# Neural-network predictions for materials that may not exist (not first-principles results)

[ML-r²SCAN and r²SCAN+rVV10] AuAsSe3 (Cmc21): ε_ion = 10.4
[ML-r²SCAN and HSE06] La5O5(O2)3 (Cm): ε_ion = 14.0
[ML-r2SCAN] gallium arsenate (P21/c): ε_ion = 7.8
[ML-r2SCAN] C9H11NO5 (P21): ε_ion = 1.30